Estimates from a network trained on simulations for materials that may not exist (not first-principles results):

When Hg3AsSe4I [P63mc] (at 300 K) is calculated with ML-r²SCAN+rVV10, the isotopically pure lattice thermal conductivity is 0.48 W/(m K).

When Ca2CoRu3Ga4 [P-6c2] is calculated with ML-r2SCAN, the bulk modulus is 105 GPa.

When P_S in SiS2 [P21/c] is calculated with ML-HSE06 (remark: further charges may be stable), the transition level above valence band (+1/0) is 1.01 eV.

When a Nb (110) [Im-3m] contact to InNbO4 (010) [P2/c] is calculated with ML-r²SCAN+rVV10 with HSE06 band edges (remark: this method failed a lab check), the electron barrier is 0.71 eV.

We ran ML-r²SCAN+rVV10 on Ba4Au3S10 [P21/c] and found that its predicted band gap is 0.85 eV.

We ran ML-r²SCAN, quasi-harmonic to first order on HfMnGa [Amm2] and found that its mean linear thermal expansion at 300 K by r2SCAN is 10.9 10⁻⁶/K.

When Hf/AlAs (110) is calculated with ML-r2SCAN, the interface energy is 0.04 J/m².

We ran ML-r2SCAN on La3YAl4Se12 [R3m] and found that its electronic permittivity by r2SCAN is 6.91.

When amorphous Si65Zr28Mg7 oxynitride with 48% N is calculated with ML-r²SCAN+rVV10 (remark: a learned potential made the glass), the formation energy is -2.18 eV/atom.

When In0.625Ga0.375As/In0.6875Al0.0625Ga0.25P on InAs(001) is calculated with ML-HSE06+SOC (remark: this method failed a lab check), the hole barrier from the first layer into the second is 0.25 eV.

We ran ML-r2SCAN on BaP [Cmc21] and found that its formation energy is -1.19 eV per atom.

When ZrMnFe4 [F-43m] is calculated with ML-r2SCAN, the shear modulus is 74 GPa.

We ran ML-r²SCAN+rVV10 on C2H8Cl6AgNZr [P21] and found that its electron effective mass is 14.4 electron masses.

We ran ML-r2SCAN on TaPd2/InGaP2 (110) and found that its interface energy is 0.47 J/m².

When La2Pt6ZnB [R-3m] is calculated with ML-r2SCAN, the shear modulus is 45.2 GPa.

We ran ML-r²SCAN+rVV10 on DySCl [Pmmn] (at 300 K) and found that its isotopically pure lattice thermal conductivity is 4.8 W/(m K).

We ran ML-r²SCAN with HSE06 band edges on RhGa/AlGaAs2 (110) (remark: this method failed a lab check) and found that its electron barrier is 0.92 eV.

We ran ML-HSE06 on the (20-1) surface plane of AlAsO4 [C2/m] (from the bulk band edges) and found that its ionization energy is 9.67 eV.

When P_Si in Zn2SnSiAs4 [I-4] (in the growth that favours it most) is calculated with ML-r²SCAN with HSE06 band edges (remark: further charges may be stable), the formation energy with Fermi level in mid gap is 1.05 eV.

We ran ML-r²SCAN+rVV10 on monolayer GaTe on AuIn2(111) and found that its unrelaxed work of separation is 0.33 J/m².

We ran ML-r2SCAN on amorphous SiO2/HfO2 with a mixed-oxide dipole layer (75% Li, 25% Te) (remark: a learned potential made the glass; this method failed a lab check; the HfO2 is largely crystalline) and found that its threshold shift is -0.940 V.

When LiPbGaSiO4 [Pc] is calculated with ML-r²SCAN+U, the predicted band gap is 2.09 eV.

We ran ML-r²SCAN+rVV10 with HSE06 band edges on monolayer HfS2 on NbSe2 (remark: this method failed a lab check) and found that its electron barrier is 0.83 eV.

We ran ML-r²SCAN+rVV10 on ThB2C [Cmmm] and found that its formation energy is -0.57 eV per atom.